Estimated by a model fitted to DFT

{"formula": "AgMg(110)/SnO₂(101) (rutile structure)", "xc": "estimated r2SCAN+rVV10", "remark": "this method failed a lab check: a work of adhesion's change between two substrates", "reversible work per unit area to separate the interface into two free surfaces [J/m^2]": 2.56}
{"formula": "ZnAl₂Se₄(100) [I-4] deposited on SrTiO₃(100) [Pm-3m]", "xc": "estimated r2SCAN+rVV10", "work per unit area to separate the interface into two free surfaces [J/m^2]": 0.4}